Neural-network predictions for possibly hypothetical materials (not simulated directly)

Crystal & Symmetry & Theory & Result \\
\hline
AuGeMnRu & F$\bar{4}$3m & ML-r2SCAN & transverse contraction ratio 0.415 \\
RaEr2Si3O10 & P21/m & ML-r2SCAN & average elastic wave velocity v$_{m}$ 3.14 km s⁻¹ \\
Ti6IrBi & Pm-3 & ML-r2SCAN & unscreened Drude plasma energy 2.34 eV \\
F$_{6}$K$_{2}$OW & Cm & ML-r2SCAN+U & effective electron mass in the c direction 10.9 m₀ \\